Rough figures, taken from calculations and perturbed at random

At the approximate hybrid DFT (HSE06) level, Al at the Si position adjacent to a missing C atom in 3C-silicon carbide (space group F-43m, No. 216) shows an Eb (energy released on pairing) for (Al_Si–v_C)^• from Al_Si′ + v_C^•• of 1.82 eV.

According to approximate hybrid DFT (HSE06), As migration by the interstitial mechanism in HfO2 (space group Pca21) (polar orthorhombic, charge +5) has a [0 0 1] migration barrier of 2.91 eV.